Estimated by a model fitted to DFT

| Crystal | Symmetry | Case | Theory | Remark | Result |
|---|---|---|---|---|---|
| corundum (Al2O3) | - | complex of carbon on the aluminum site and cadmium at an aluminum site | ML-HSE06 | shallow levels aren't counted | -1/-2 level, VBM-referenced 5.39 eV |
| diamond | - | Ca_C-V_C pair with charge +2 | ML-estimated r2SCAN | - | migration energy 8.43 eV |
| β-Ga2O3 | C2/m | Ge on Ga's site next to Si on O's site | surrogate HSE06 | shallow levels aren't counted | +6/+5 charge-state transition energy above the VBM 0.38 eV |
| SnO2 | P42/mnm | Fe_int in the +4 charge state, rutile | ML-predicted r2SCAN | - | long-range migration barrier 1.42 eV |
| zinc-blende InP | - | Al on In's site next to S on P's site | ML-predicted HSE06 | - | defect-pair binding energy for Al_In(0) + S_P(+1) → Al_In–S_P(+1) -0.06 eV |
| alpha-quartz SiO2 | #154 | complex formed by a P atom occupying a Si lattice site and vanadium at an interstitial site | surrogate HSE | shallow levels aren't counted | transition level above valence band (0/-1) 6.64 eV |
| HfZrO4 | Pc | In-on-Zr substitution and substitutional Y on the Hf site side by side, an ordered alloy | ML-estimated HSE06 | - | association energy for In_Zr(0) + Y_Hf(0) → In_Zr–Y_Hf(0) 0.77 eV |
| monoclinic HfO2 | - | substitutional Sc on the Hf sublattice beside a Cd atom occupying a Hf site | surrogate HSE06 | - | binding energy (positive if they attract) (between neutral defects) 0.74 eV |
| silicon | - | fluorine substituting for silicon beside a Bi_Si substitution | ML-HSE06 | shallow levels aren't counted | position of the +1/0 level above the VBM 0.49 eV |
| α-GaN | - | Li_i-N_i pair | ML-predicted HSE06 | shallow levels aren't counted | location of ε(+1/0) above the valence band edge 1.72 eV |
| rutile TiO2 | - | 1NN complex of one Si atom in place of a host Ti atom with a single Na atom replacing Ti | ML-estimated HSE06 | shallow levels aren't counted | CBM-referenced depth of ε(-1/-3) 2.45 eV |
| cubic BN | - | La_B-Ni_i pair | surrogate HSE06 | - | complex binding energy for total charge 0 0.89 eV |
| 2H-WSe2 | P63/mmc | Zn on W's site next to interstitial C | ML-HSE06 | shallow levels aren't counted | 0/-1 ionization level above the VBM 0.78 eV |
| bulk 2H-MoS2 | - | first-neighbour pair formed by Sr at a site normally held by Mo and S at an interstitial site | ML-predicted HSE06 | - | binding energy (positive if they attract) (Sr_Mo(0) + S_i(+2) → Sr_Mo–S_i(+2)) 1.72 eV |
| MgO | Fm-3m | As_Mg bound to a nearest-neighbour Mg vacancy, q = +1, rock-salt | surrogate r2SCAN | - | hopping barrier for long-range diffusion 2.84 eV |
| cuprite Cu2O | - | 1NN complex of substitutional Si on the Cu site with one Y atom in place of a host Cu atom | ML-HSE06 | - | neutral binding energy 0.38 eV |
| SiGe, ordered as zinc blende (the real alloy is random) | - | As on Si's site next to Pt on Ge's site | ML-predicted HSE06 | - | binding energy when E_F lies at the conduction band's bottom 1.04 eV |
| diamond-cubic Ge | Fd-3m | C interstitial paired with a K interstitial | estimated HSE06 | shallow levels aren't counted | (+1/0) level measured from the valence band maximum 0.45 eV |
| NiSi | - | vacancy-assisted Zn on Si sites (with V_Si), orthorhombic | estimated r2SCAN | - | activation energy for migration 1.7 eV |
| BAs | - | Cr interstitial in charge state +1, zinc-blende | estimated r2SCAN | - | hopping barrier for long-range diffusion 2.11 eV |
| Si2N2O | Cmc21 | hafnium substituting for silicon paired with yttrium on the silicon site | ML-predicted HSE06 | - | binding energy (positive if they attract) (Hf_Si(-1) + Y_Si(-1) → Hf_Si–Y_Si(-2)) -0.28 eV |
| wurtzite AlN | - | S on N's site next to interstitial C | estimated HSE06 | - | binding energy (positive if they attract) (S_N(+1) + C_i(+1) → S_N–C_i(+2)) -0.67 eV |
| monoclinic ZrO2 | - | Te replacing an O atom beside Hf replacing a Zr atom | estimated HSE06 | shallow levels aren't counted | transition level above valence band (+6/+4) 0.7 eV |
| 4H-SiC | P63mc | extra Li atom between lattice sites adjacent to the P_Si substitutional defect | estimated HSE06 | - | binding energy in the neutral charge state 1.04 eV |